# Estimates from a network trained on simulations for possibly hypothetical materials (not simulated directly)

ML-r2SCAN+rVV10 gives MnCu₂Si₂Te₃S₃ in Cm a hole effective mass of 0.98 m_e.

ML-r2SCAN+rVV10 predicts that Na₂TeI₆ in Fddd has a hole effective mass of 1.73 m_e.